Task: estimate the ML-r2SCAN result for double perovskite La2MgZrO6.
Answer: vibrational free energy (50 K) 58 meV/atom

Task: estimate the ML-r2SCAN result for a neutral O vacancy in Ca4In2CO (P-3m1).
Answer: change of the net moment by a vacancy 0.00 μB